ML-r2SCAN+rVV10 gives Cs3Ta3W18Se12S31 (Cmc21) an electron effective mass m* of 2.1 m0.
ML-r2SCAN+rVV10 predicts that rhombohedral CsICl6 (R-3m) has an electron effective mass m* of 1.2 m0.
ML-r2SCAN+rVV10, without spin-orbit coupling, over all directions gives rhombohedral FrLaS2 (R-3m) an electron effective mass m* of 0.6 m0.
ML-r²SCAN gives CaScInF6 (P312) an electron effective mass m* of 1.3 m0.
ML-r2SCAN+U predicts that monoclinic Cu8Ga7SbO16 (C2/m) has an electron effective mass m* of 0.6 m0.
ML-r²SCAN gives hexagonal LiTl2GaF10 (P6_3mc) an electron effective mass m* of 0.6 m0.
ML-r2SCAN+rVV10 predicts that cubic K2PdBr6 has an electron effective mass m* of 0.4 m0.
ML-r²SCAN predicts that FrLu2Cu3S5 (P-1) has an electron effective mass m* of 0.6 m0.
ML-r²SCAN predicts that monoclinic Sr2InF7 (P2_1/c) has an electron effective mass m* of 0.6 m0.
ML-r2SCAN+rVV10 predicts that Mg5O4(OH)2 (P-3m1) has an electron effective mass m* of 0.5 m0.
ML-r2SCAN+U+rVV10 gives monoclinic PbMnH2Cl8 (C2/m) an electron effective mass m* of 4 m0.
ML-r²SCAN gives rhombohedral K4ZnF6 (R-3c) an electron effective mass m* of 0.6 m0.